In place of calculations or measurements, all entries below give a machine-learned model's estimate of what the named method would yield. Some random noise has been added.

If surrogate HSE06 is used for a pair made of a substitutional Si impurity at the O site and a Ni interstitial defect in rutile (TiO<sub>2</sub>), the resulting pairing energy for neutral pair from neutral constituents (energy cost of separating the pair) is 1.67 eV.
The surrogate HSE06 value of the binding energy of the complex (positive means attraction) for neutral defects for interstitial N next to interstitial N in 2H-WS2 (P63/mmc) is 1.7 eV.
The value we adopt for the surrogate HSE06 binding energy (positive if they attract) (between neutral defects) of the Ag-Bi pair (Ag(W)–Bi(S)) in tungstenite (WS₂) (P6₃/mmc, hexagonal) is 1.0 eV.
For a Pt–Sb defect pair (Pt<sub>i</sub>–Sb<sub>N</sub>) in beta-silicon nitride, the complex binding energy (positive means attraction) for neutral pair from neutral constituents at the surrogate HSE06 level of theory is 1.79 eV.
The predicted binding energy for neutral pair from neutral constituents (energy cost of separating the pair) for the complex formed by a zinc vacancy and substitutional iron on the zinc site (VZn–FeZn) in ZnO, using surrogate HSE06, is about 3.37 eV.
What does surrogate HSE06 give for the binding energy of the complex for neutral pair from neutral constituents (> 0 is attractive) of a nearest-neighbor $\mathrm{O_{i}}$–$\mathrm{Pt_{i}}$ pair in cubic ZnTe? about 1.9 eV.
[surrogate HSE06] The binding energy (positive if they attract) (between neutral defects) for the Pd-F pair (Pd_i–F_O) in hexagonal lanthanum oxide is 0.6 eV.
